SrCa4Zn4Se4O5 [Pmn21], at 300 K
functional: ML-DFT-r2SCAN
lattice thermal conductivity (c): 1.9 W/(m K)